Surrogate-model predictions for real and hypothetical materials (not first-principles results)

| crystal | symmetry | case | functional | E_surf [J/m^2] |
|---|---|---|---|---|
| Rh₆Co₅ (112) surface | No. 71 | - | ML-DFT-r2SCAN | 2.19 |
| TiO₂ (102) surface | No. 62 | - | ML-DFT-r2SCAN | 0.69 |
| Li₂CuCa₃Si₃ (110) surface | No. 63 | - | ML-DFT-r2SCAN | 0.87 |
| InScSe₂ (0001) surface | No. 166 | - | ML-DFT-r2SCAN | 0.13 |
| In₃Y₂O₅F₅ (100) surface | No. 2 | - | ML-DFT-r2SCAN | 0.80 |
| Ca2AsO3N | Pnma | (210) surface | ML-r2SCAN+rVV10 | 1.07 |
| ZrGdO₄ (100) surface | No. 12 | - | ML-DFT-r2SCAN | 0.89 |
| Ti4WBi2 | I4/mcm | (001) surface | ML-DFT-r2SCAN | 0.88 |